Estimates from a network trained on simulations for materials that may not exist.

At the ML-r2SCAN meta-GGA level, Yb₂NaLaO in P4/mmm shows a minimum plasma frequency of 1.99 eV.

At the ML-r2SCAN meta-GGA level, Ca₃LaGa₄ in Cccm shows a localized surface plasmon resonance quality factor −ε_1/ε_2 at 633 nm of 0.20.

At the ML-r2SCAN meta-GGA level, AgSrF₂ in R3̄m shows a lattice vibrational free energy at 50 K of 29.2 meV/atom.

At the ML-r2SCAN and r2SCAN+rVV10 level, TlBiBr4 in P2/c shows a birefringence of 0.099.

At the ML-r2SCAN+rVV10 level, TaNb₂F₂Se₄ in P3m1 shows a minimum plasma frequency of 0.35 eV.

According to ML-r2SCAN meta-GGA, Mg₆Co₂Cu in P3̄m1 has a lowest plasmon excitation energy of 12.6 eV.

At the ML-HSE06 hybrid DFT level, Cu2ZnSiTeS3 in P1 shows a predicted direct gap E_g^dir of 2.22 eV.

At the ML-r2SCAN meta-GGA level, Ta3W2In in C2/m shows an α_s (opaque sample) of 41.7 %.